BiSe (bismuth selenide) (space group C2/m, No. 12)
functional: ML-r²SCAN
enthalpy of formation: -0.29 eV per atom